{"compound": "Au(Li) alloy at 900 K", "method": "ML-r²SCAN", "free energy of segregation to grain boundaries [eV]": -0.07}